Rough figures, taken from calculations and perturbed at random

Compound & Space group & Case & Theory & Remark & Result \\
\hline
alpha-Al2O3 & - & aluminum-site zirconium neighboring aluminum-site zinc & approximate HSE06 & - & association energy (positive = bound) for (Zn_Al–Zr_Al)[1-] from Zn_Al[1-] + Zr_Al[0] 0.44 eV \\
cubic CdTe & - & cadmium-site sodium neighboring cadmium-site indium & approximate HSE06 & - & association energy (positive = bound) for (In_Cd–Na_Cd)[0] from In_Cd[1+] + Na_Cd[1-] 0.42 eV \\
zinc-blende SZn & F-43m & migration of the N_S–v_S pair, +1 charge state & approximate HSE06 & - & E_mig for 3D diffusion 2.62 eV \\
monoclinic HfO2 & - & hafnium-site strontium neighboring hafnium-site barium & approximate HSE06 & - & E(2-/4-) - E_VBM 1.62 eV \\
2H-MoS2 & - & sulfur-site phosphorus neighboring sulfur-site nitrogen & approximate HSE06 & - & association energy (positive = bound) for neutral defects 0.92 eV \\
rhombohedral FOY & R-3m & migration of the Si_Y–v_Y pair, -2 charge state & approximate r2SCAN & - & migration barrier within the (0 0 1) plane 2.82 eV \\
Si-I & - & carbon interstitial defect neighboring aluminum on a lattice site & approximate HSE06 & Al_Si–C_i can rearrange into a lower defect & E(0/1-) - E_VBM 0.5 eV \\
monoclinic O2Zr & P21/c & migration of the Si_Zr–v_Zr pair, -4 charge state & approximate r2SCAN & - & migration barrier within the (0 1 -1) plane 4.35 eV \\
hexagonal GaN & - & gallium-site zinc neighboring nitrogen-site oxygen & approximate HSE06 & - & association energy (positive = bound) for (O_N–Zn_Ga)[0] from O_N[1+] + Zn_Ga[1-] 0.83 eV \\
rutile TiO2 & P42/mnm & Al on Ti's site next to Ga on Ti's site & approximate HSE06 & sensitive to the host's soft mode; the host may rearrange around Al_Ti–Ga_Ti(+1) & association energy (positive = bound) for Fermi level at the host's own trapped hole's level 0.44 eV \\
zinc-blende AsGa & F-43m & lanthanum diffusing interstitially, +3 charge state & approximate HSE06 & - & E_mig for 3D diffusion 1.54 eV \\
ordered Hf0.5Zr0.5O2 & Pc & hafnium-site scandium, ordered alloy structure & approximate HSE06 & the host may rearrange around Sc_Hf(+1) & E(1+/0) - E_VBM 0.51 eV \\
4H-SiC & P63mc & vanadium (V, which isn't a vacancy) on Si's site next to a vacancy of C & approximate HSE06 & - & association energy (positive = bound) for p-type limit, E_F = E_v -0.03 eV \\
alpha-quartz O2Si & P3221 & silicon-site zirconium neighboring oxygen-site carbon & approximate HSE06 & C_O–Zr_Si(+4) has rearranged away from the named sites; C_O–Zr_Si(+4) may not be converged; the host may rearrange around C_O–Zr_Si(+4); a lower state of C_O–Zr_Si(+4) may be missing & association energy (positive = bound) for (C_O–Zr_Si)[4+] from C_O[2+] + Zr_Si[0] + 2 h⁺ 2.64 eV \\
sinoite (N2OSi2) & - & silicon-site phosphorus neighboring silicon-site aluminum & approximate HSE06 & - & association energy (positive = bound) for (Al_Si–P_Si)[1+] from Al_Si[0] + P_Si[1+] 0.87 eV \\
HfO4Si & I41/amd & antisite silicon on the hafnium sublattice neighboring oxygen-site nitrogen & approximate HSE06 & - & E_CBM - E(1+/0) 4.88 eV \\
cubic BAs & F-43m & Be on B's site next to a vacancy of B & approximate HSE06 & - & association energy (positive = bound) for (Be_B–v_B)[0] from Be_B[1-] + v_B[0] + h⁺ 0.46 eV \\
ZrSiO4 & I41/amd & P on Si's site next to a vacancy of Si & approximate HSE06 & the host may rearrange around P_Si–v_Si(+3); P_Si–v_Si(+3) has rearranged away from the named sites; P_Si–v_Si can rearrange into a lower defect; a lower state of P_Si–v_Si(+3) may be missing; v_Si(0) can rearrange into a lower defect; the host may rearrange around v_Si(0); v_Si can rearrange into a lower defect & association energy (positive = bound) for p-type limit, E_F = E_v 1.93 eV \\
GaInO4Zn & P2/m & fluorine interstitial defect neighboring oxygen-site nitrogen, ordered alloy structure & approximate HSE06 & N_O–F_i can rearrange into a lower defect; F_i can rearrange into a lower defect & association energy (positive = bound) for (N_O–F_i)[1-] from N_O[0] + F_i[1-] 0.02 eV \\
wurtzite BeO & P63mc & B on Be's site next to a vacancy of Be & approximate HSE06 & - & E(0/1-) - E_VBM 1.65 eV \\
Ga2O3 & C2/m & F migration by the vacancy mechanism, β-phase, on O's site, paired with a vacancy of O, charge +1 & approximate r2SCAN & - & migration barrier height along [0 1 0] 3.97 eV \\
diamond-cubic Ge & Fd-3m & tin on a lattice site neighboring boron on a lattice site & approximate HSE06 & - & association energy (positive = bound) for n-type limit, E_F = E_c -0.07 eV \\
2H-S2W & P63/mmc & tungsten-site tantalum neighboring sulfur-site carbon & approximate HSE06 & - & E(1-/2-) - E_VBM 1.31 eV \\
zinc-blende InP & F-43m & antisite phosphorus on the indium sublattice neighboring phosphorus-site carbon & approximate HSE06 & - & E(1+/0) - E_VBM 1.41 eV \\
CuAu-I ordered In0.5Ga0.5As & - & indium vacancy defect neighboring gallium-site zinc, ordered alloy structure & approximate HSE06 & Zn_Ga–v_In(0) can rearrange into a lower defect; the host may rearrange around Zn_Ga–v_In(0); v_In can rearrange into a lower defect & association energy (positive = bound) for E_F = E_v + E_g/2 0.25 eV \\
wurtzite AlN & - & aluminum-site magnesium neighboring aluminum-site gallium & approximate HSE06 & - & association energy (positive = bound) for n-type limit, E_F = E_c 0.1 eV \\
rhombohedral AlLaO3 & - & lanthanum vacancy defect neighboring aluminum-site hafnium & approximate HSE06 & - & association energy (positive = bound) for (Hf_Al–v_La)[2-] from Hf_Al[1+] + v_La[3-] 0.7 eV \\
rock-salt CTi & Fm-3m & oxygen diffusing interstitially & approximate r2SCAN & - & E_mig for 3D diffusion 4.36 eV \\
zinc-blende GaP & F-43m & Te on P's site next to interstitial H & approximate HSE06 & - & association energy (positive = bound) for E_F = E_v + E_g/2 0.33 eV \\
h-BN & - & antisite boron on the nitrogen sublattice neighboring antisite boron on the nitrogen sublattice & approximate HSE06 & - & association energy (positive = bound) for (B_N–B_N)[1-] from B_N[1-] + B_N[0] 2.31 eV \\
La2O3 & P-3m1 & Be migration by the vacancy mechanism, hexagonal, on La's site, paired with a vacancy of La, charge -4 & approximate r2SCAN & The guest and the vacancy have formal charges of one sign, so they may repel, and be kept together only by the definition & migration barrier within the (0 0 1) plane 0.31 eV \\
Pt & Fm-3m & Sn migration by the vacancy mechanism, fcc, on Pt's site, paired with a vacancy of Pt & approximate r2SCAN & - & E_mig for 3D diffusion 0.81 eV \\